| Crystal | Symmetry | System | Functional | Remark | Result |
|---|---|---|---|---|---|
| amorphous Ni66B34 oxynitride with 62% N | - | - | ML-r²SCAN+rVV10 | a learned potential made the glass | mass density (ρ) 4.49 g/cm³ |
| SnGaCuS₄ | I4̄, #82 | temperature: 300 | ML-r²SCAN+rVV10 | - | isotopically pure average lattice thermal conductivity at room temperature (r2SCAN, BTE) 9.3 W/m·K |
| Tm₂O₃/Ge interface | - | - | ML-r²SCAN with hybrid band edges | a learned potential made the glass; this method failed a lab check; 4f levels left out | ΔEc (Tm₂O₃ relative to Ge) 2.61 eV |
| NbBa₂Li₃N₄ | C2/c, #15 | - | ML-HSE06 | - | predicted band gap Eg 3.33 eV |
| 2L-Mn₃Te₄ | - | - | ML-r²SCAN+rVV10 | this method failed a lab check | separation energy per unit area 0.505 J/m² |
| Sc7ZrO4 | R3m | (11-23) surface | an ML model of the study of adsorption in HSE06+D4 (starting from r²SCAN's structures) | - | E_ads of CO (HSE06+D4) -3.88 eV |
| AlGaAs₂ | I4̄2d, #122 | arsenic on the gallium site | ML-r²SCAN with HSE06 band edges | further charges may be stable | (0/-1) CTL above the VBM 1.92 eV |
| Ca15Tb7Sc7Ag2Pt | Amm2 | neutral Ca vacancy, Ca-rich | ML-r²SCAN+rVV10 | - | ΔEf 0.99 eV |